Machine-learning estimates, not calculations

1. cubic copper(110) on hexagonal chromium disilicide (10-10): ML-estimated r2SCAN+rVV10 (remark: this method failed a lab check: work of separation) work of interfacial separation 3.72 J m⁻²
2. cubic iridium(100) on tetragonal titanium trialuminide (001): ML-estimated r2SCAN+rVV10 work of interfacial separation 6.25 J m⁻²
3. rhombohedral RbLuO2(0001) on tetragonal yttrium phosphate (100): ML-estimated r2SCAN+rVV10 work of interfacial separation 0.45 J m⁻²
4. tetragonal V3B2(110) on cubic Ti3AlC(110): ML-estimated r2SCAN+rVV10 work of interfacial separation 5.53 J m⁻²
5. Pnma ZrPtGe(001) on Pnma NiGe(101): ML-estimated r2SCAN+rVV10 work of interfacial separation 3.01 J m⁻²
6. orthorhombic potassium aurate (011) on trigonal MgBe2N2(0001): ML-estimated r2SCAN+rVV10 work of interfacial separation 0.86 J m⁻²
7. cubic yttrium monoselenide (100) on cubic SiGe(110): ML-estimated r2SCAN+rVV10 (remark: this method failed a lab check: work of separation) work of interfacial separation 1.79 J m⁻²
8. cubic Bi12GeO20(100) on silica(110) (I-42d): ML-estimated r2SCAN+rVV10 work of interfacial separation 1.88 J m⁻²